Estimates, from a fitted model

Columns: ML-estimated refractive index; ML-estimated Knoop hardness [GPa]; ML-estimated thermal conductivity λ [W m⁻¹ K⁻¹]; ML-estimated melting temperature [K]; ML-estimated highest zone-centre phonon frequency [cm⁻¹]
RbCr(SnO3)2 (C2/c) 1.94 8.1 3.3 1837 802
Rb0.4Ca0.6AsOF 2.01 2.72 3.7 974 718
K3YbCd3Br12 1.74 0.62 0.53 746 225
Ba3Ga2O12Si3 1.74 8.6 2.8 1835 1015
Eu2Fe3Ag3GeSe10 3.03 1.92 0.74 1102 282
Cs10Tl6CdCl30 1.75 0.79 0.55 705 312
BaCa3Si2O8 1.75 6.0 2.6 2115 984
Zn0.38Mg0.31Ba0.31F1.88Cl0.12 1.51 2.57 1.5 1200 573
NdTaS4 3.12 2.71 1.3 1637 404
Zn0.982Cd0.02Te0.97Sb0.028 2.81 1.31 6.3 1422 189
Sc2H6S3O12 1.63 3.10 2.6 800 2536
Ni0.0392Mn0.9408Fe0.01Sn0.97Sc0.04B2O6 1.84 6.6 7.3 1545 1256
K2Na4Yb3GaF18 1.37 3.09 1.8 1167 587
K0.9Cs0.1F 1.37 0.331 2.8 1070 215
YbTiNbO6 2.18 8.5 2.9 2164 876
In6CuPbSe11 2.89 1.86 1.2 1131 232
Ba6Ru2ON6 2.52 4.15 1.4 1356 866
Dy2CdTe0.3S3.7 2.43 2.81 2.0 1750 322
S0.0436Hg0.8284Ca0.983Sr0.147C2O6 1.75 2.72 1.9 1116 1518
Tl2CoI4 2.39 0.63 0.44 628 178
K2CaS2O8 1.53 1.74 1.5 1133 1165
Tl2CuCl4(H2O)2 1.82 1.18 0.8 524 2390
LiEuCoF6 (P2_1/c) 1.53 3.78 2.6 1114 580
Ag3SbS4 (Pnma) 2.72 1.17 0.47 906 360